Compound, Space group, Method, Result
hexagonal RuSn3S4, P6_3mc, ML-r2SCAN and r2SCAN+rVV10, low-frequency dielectric constant 19.8
rhombohedral V3Mn3O8, R-3m, ML-r²SCAN, bulk modulus K 177 GPa